# Predictions of a model fitted to DFT for known or invented materials

ML-DFT-r2SCAN run on La11V5Se12S8 in #81 finished: resistivity–mean free path product along the best axis = 106 ×10⁻¹⁶ Ω m²
ML-DFT-r2SCAN run on Hf2Ta6V2CuNi in #123 finished: resistivity–mean free path product along the best axis = 10.0 ×10⁻¹⁶ Ω m²
ML-DFT-r2SCAN run on iron copper palladium selenide Fe7Cu11Pd14Se20 in #2 finished: resistivity–mean free path product along the best axis = 38.9 ×10⁻¹⁶ Ω m²
ML-DFT-r2SCAN run on Sr2Y2Al16Ga5Au9 in P3m1 finished: resistivity–mean free path product along the best axis = 16.3 ×10⁻¹⁶ Ω m²
ML-DFT-r2SCAN run on molybdenum manganese arsenide MoMnAs2 in #31 finished: resistivity–mean free path product along the best axis = 34.6 ×10⁻¹⁶ Ω m²
ML-DFT-r2SCAN run on Ca3ReGa3 intermetallic in #194 finished: resistivity–mean free path product along the best axis = 20.9 ×10⁻¹⁶ Ω m²
ML-DFT-r2SCAN run on lanthanum rhodium platinum boride LaRh3PtB in #191 finished: resistivity–mean free path product along the best axis = 8.6 ×10⁻¹⁶ Ω m²
ML-DFT-r2SCAN run on Y2Ir2GeSi in #160 finished: resistivity–mean free path product along the best axis = 12.7 ×10⁻¹⁶ Ω m²